Al0.875Ga0.125As0.625Sb0.375–GaAs0.3125Sb0.6875 heterointerface, pseudomorphic on AlAs0.8125Sb0.1875(001)
functional: ML-HSE06+SOC
remark: this method failed a lab check
valence band offset of the first layer with respect to the second layer: -0.72 eV

GaAs0.5625Sb0.4375/InP on GaAs0.5625Sb0.4375(110)
functional: ML-HSE06+SOC
remark: this method failed a lab check
valence band offset of the first layer with respect to the second layer: 0.76 eV

GaAs0.75Sb0.25–In0.625Ga0.375As0.1875P0.8125 heterointerface, pseudomorphic on GaAs(001)
functional: ML-HSE06+SOC
remark: this method failed a lab check
valence band offset of the first layer with respect to the second layer: 0.65 eV

In0.25Al0.75P–Hg0.0625Zn0.9375S0.5625Te0.4375 heterointerface, pseudomorphic on GaP(001)
functional: ML-HSE06+SOC
remark: this method failed a lab check
valence band offset of the first layer with respect to the second layer: -0.56 eV